A fitted model's guesses (not calculations):

With ML-r2SCAN meta-GGA, we obtain for Hf₃Cu₂Zn₇ (R-3m) a Young's modulus of 168 GPa.
With ML-r2SCAN meta-GGA, we obtain for Hf₃IrCu₂Ga₃ (P-62m) a Young's modulus of 205 GPa.
Calculations on PuZnCdGe (Pmmm) with ML-r2SCAN meta-GGA yield a Young's modulus of 108 GPa.
Calculations on Ba₃Na₅Ga₅Si₂Te₂₅ (P6₃/mmc) with ML-r²SCAN+rVV10 yield a Young's modulus of 31 GPa.
With ML-r²SCAN+rVV10, we obtain for Ag₂InBSe₄ (I-4) a Young's modulus of 42 GPa.
Calculations on Nb₃Ru₈Sn₅ (Cmmm) with ML-r2SCAN meta-GGA yield a Young's modulus of 229 GPa.
Calculations on Ba₃TaO₆ (C2/m) with ML-r2SCAN meta-GGA yield a Young's modulus of 77 GPa.
Calculations on Hf₂PbSeSO₉ (Cmc2₁) with ML-r2SCAN meta-GGA yield a Young's modulus of 114 GPa.